Calculated results with some random noise added

With approximate r2SCAN, we obtain for interstitial P [+5] in La2O3 (space group P-3m1) (hexagonal) (remark: The lowest form's or the saddle's largest moves, in the smaller cell and then in HSE06, add up to over 0.8 Å, so HSE06's value is less sure) a migration energy (within the (0 0 1) plane) of 2.52 eV. With approximate r2SCAN, we obtain for the +3 state of mobile interstitial Mn in rhombohedral YOF (unpaired electrons: 4) (remark: r2SCAN's barrier changed by +0.32 eV from the smaller supercell to the larger, so it may not be converged in the cell's size; In r2SCAN a form with the displaced host atom further from the guest, or the host further rearranged, lies up to 0.4 eV below the lowest compact form; In r2SCAN the search met a form with two or more host atoms on other elements' sites, 2.9 eV under the path's top; The r2SCAN search in 96 sites also met a path whose top is at only about 2.0 eV; The lowest form's or the saddle's largest moves, in the smaller cell and then in HSE06, add up to over 0.8 Å, so HSE06's value is less sure) a long-range migration barrier (within the (0 0 1) plane) of 3.08 eV. Calculations on interstitial vanadium diffusion in zinc blende AlAs (neutral charge state, unpaired electrons: 5) with approximate DFT-HSE06 yield a migration barrier for 3D percolation of 0.6 eV. With approximate r2SCAN, we obtain for Se_Si bound to a nearest-neighbour Si vacancy [+1] in silicon (unpaired electrons: 1) (remark: The lowest form's or the saddle's largest moves, in the smaller cell and then in HSE06, add up to over 0.8 Å, so HSE06's value is less sure) a hopping barrier for long-range diffusion (in all three dimensions) of 1.98 eV. Calculations on interstitial B, q = +3 in InGaZnO4 (ordered crystalline) with approximate HSE06 yield a rate-limiting migration barrier (along [0 1 0]) of 1.59 eV. Calculations on Al_Ge–V_Ge pair with charge -5 in GeO2 (rutile) with approximate r2SCAN (remark: The guest and the vacancy have formal charges of one sign, so they may repel, and be kept together only by the definition) yield a diffusion barrier (along [1 -1 0]) of 2.74 eV. With approximate r2SCAN, we obtain for interstitial Ga carrying total charge +3 in 3C-SiC a rate-limiting migration barrier (in all three dimensions) of 2.53 eV. With approximate r2SCAN, we obtain for the -6 state of Hf-site Sr with an adjacent Hf vacancy in polar orthorhombic HfO2 a migration barrier (along [0 0 1]) of 2.72 eV. Calculations on C(i) carrying total charge +4 in bixbyite Sc2O3 with approximate r2SCAN yield a migration barrier (in all three dimensions) of 1.71 eV. With approximate r2SCAN, we obtain for sulfur migration by the vacancy mechanism in Si2N2O (space group Cmc21) (orthorhombic, on N's site, paired with a vacancy of N, charge +2) (remark: At the highest saddle the closed shell isn't the lowest electronic state) a kinetic barrier to long-range diffusion (along [0 0 1]) of 3.91 eV. With approximate r2SCAN, we obtain for the interstitial Li atom [+1] in tetragonal ZrO2 (remark: The r2SCAN search in the smaller supercell gave a path whose top lies 1.9 eV above this path's highest saddle in that same cell; r2SCAN's barrier changed by +1.64 eV from the smaller supercell to the larger, so it may not be converged in the cell's size; With this defect the whole of the smaller supercell can distort from the tetragonal structure, and fall in r2SCAN by 0.6 eV) a long-range migration barrier (in all three dimensions) of 2.01 eV. Calculations on the -3 state of Ga_B + V_B complex in BAs (zinc-blende) with approximate r2SCAN (remark: The r2SCAN search in 216 sites also met a path whose top is at only about 3.4 eV) yield an activation energy for migration (in all three dimensions) of 3.97 eV.